Crystal & Symmetry & System & Functional & Remark & Result \\
\hline
zirconium dodecaboride in contact with gallium nitride (000-1) & - & - & ML-r2SCAN with HSE06 band edges & this method failed a lab check & electron barrier -0.1 eV \\
Ba$_{3}$Gd$_{2}$UAs$_{6}$ & No. 12 & - & ML-HSE & - & estimated band gap 0.8 eV \\
Ta$_{5}$Zr$_{12}$Bi$_{28}$ & No. 1 & - & ML-r²SCAN & - & estimated band gap 0.0 eV \\
BaHfN$_{2}$ & No. 129 & (112) surface plane & ML-r2SCAN+rVV10 & - & surface energy 1.4 J/m2 \\
Mg$_{3}$RuRh$_{2}$In$_{3}$ & No. 189 & - & ML-r²SCAN & - & plasma frequency 4.0 eV \\
K2CeWN4 & P2/m & - & ML-HSE & - & estimated band gap 2.3 eV \\
Y$_{14}$Te$_{8}$Ir$_{4}$Se$_{19}$ & No. 34 & (010) surface plane & ML-r2SCAN+rVV10 & - & ionization potential 5.0 eV \\
Re$_{2}$Co$_{3}$Si$_{5}$ & No. 72 & (010) surface plane & ML-r²SCAN & - & work function 4.7 eV \\
Ba2CrPaS6 & Cm & (110) surface, from the bulk band edges & ML-HSE & - & ionization potential 5.6 eV \\
ThNI & No. 129 & - & ML-r²SCAN & - & formation energy -2.0 eV/atom \\
Y2AgIn3 & Fmmm & (011) surface & ML-r²SCAN & - & surface energy 1.0 J/m2 \\
Nb$_{4}$InZn & No. 11 & (001) surface plane & an ML model of the study of adsorption in HSE06+D4 (starting from r2SCAN's structures) & - & adsorption energy of N by HSE06+D4 -0.5 eV \\